Surrogate-model predictions

| formula | method | remark | result |
|---|---|---|---|
| Ta2N (10-10)/Os (10-10) | surrogate r2SCAN+rVV10 | - | separation work 4.98 J/m² |
| Ce (111)/MoSi2 (101) interface | surrogate r2SCAN+rVV10 | this method has passed no lab check, and failed one on pairs that react | ideal work of separation (W_sep) 3.28 J/m² |
| YP (100)/ZrTe2 (0001) | surrogate r2SCAN+rVV10 | - | separation work 0.51 J/m² |
| Fm-3m AcH2(111) on P-6m2 WN(10-10) | surrogate r2SCAN+rVV10 | - | separation work 2.25 J/m² |
| Ti2O3 (0001)/Cr3C (010) | surrogate r2SCAN+rVV10 | - | separation work 3.74 J/m² |
| bcc W (111)/Ti6Ge5 (011) | surrogate r2SCAN+rVV10 | - | separation work 4.42 J/m² |
| Bi2Al4O9 (010)/ZrSe3 (001) | surrogate r2SCAN+rVV10 | - | separation work 0.19 J/m² |
| Mo (110)/YMg (110) | surrogate r2SCAN+rVV10 | - | separation work 3.12 J/m² |
| ThSe (100)/tetragonal ZrO2 (001) | surrogate r2SCAN+rVV10 | this method failed a lab check: work of separation | separation work 1.06 J/m² |
| TiAl (101)/W-terminated W2B (001) interface | surrogate r2SCAN+rVV10 | this method has passed no lab check, and failed one on pairs that react | ideal work of separation (W_sep) 5.01 J/m² |
| Sn (110)/MnBi (10-10) | surrogate r2SCAN+rVV10 | - | separation work 1.13 J/m² |
| Ta (110)/MgAg (110) | surrogate r2SCAN+rVV10 | - | separation work 3.29 J/m² |
| Si3Ge (210) [diamond structure (310)]/KTbS2 (10-14) | surrogate r2SCAN+rVV10 | - | separation work 0.82 J/m² |
| Nb3Al2C (110)/Pt2Si (101) | surrogate r2SCAN+rVV10 | - | separation work 3.46 J/m² |
| Ti3Al (0001)/Ti2O (10-10) | surrogate r2SCAN+rVV10 | - | separation work 4.67 J/m² |
| Ibam Ba2ZnBi2(011) on P63/mmc InSe(0001) | surrogate r2SCAN+rVV10 | - | separation work 0.41 J/m² |